compound, symmetry, case, method, remark, result
PtCoO2 (01-12)/manganese telluride (0001) interface, -, -, ML-r²SCAN+rVV10 with HSE06 band edges, this method failed a lab check, electron Schottky barrier 0.73 eV
Sn in Ru at 650 K, -, -, ML-r²SCAN, -, grain boundary segregation free energy -0.69 eV
amorphous SiO2/HfO2 with an oxide layer of 75% In and 25% Nb, -, -, ML-r²SCAN, a learned potential made the glass; this method failed a lab check; the HfO2 is largely crystalline, change in threshold voltage -0.121 V
PdTi2O6, P21212, -, ML-r²SCANh, -, static dielectric constant 52.5
HgTaO3 (mercury tantalum oxide), P4_12_12, (110) surface, ML-r²SCAN+rVV10, -, IP 6.68 eV
Ti4Pd2B9 (titanium palladium boride), P3m1, (10-10) surface, ML-r²SCAN, -, γ_surf 2.62 J m-2
"Mg0.125Zn0.875Se–Hg0.375Zn0.3125Cd0.3125S heterointerface, coherently strained to (110)-oriented ZnSe", -, -, ML-HSE06 + SOC, this method failed a lab check, conduction band offset ΔEc (positive if lower in Zn0.875Mg0.125Se) -1.03 eV
monolayer tin selenide/lead (110) interface, -, -, ML-r²SCAN+rVV10, -, ideal work of separation (unrelaxed) 0.53 J m-2
interface between niobium dihydride and 6H-SiC (0001), -, -, ML-r²SCAN with HSE06 band edges, this method failed a lab check, electron Schottky barrier 0.39 eV
La20Sb9Te5Au6 (02-21) surface, R-3m, -, ML-r²SCAN, -, E_ads of NH2 (r2SCAN) -1.53 eV
Pd7Bi2Te2 (palladium bismuth telluride), C2/m, -, ML-r²SCAN, -, ωp 3.63 eV
LiMn4O8 (lithium manganese oxide), P2_12_12_1, "neutral vacancy on the oxygen sublattice, oxygen chemical potential at its upper limit", ML-r²SCAN+U, -, formation enthalpy 2.40 eV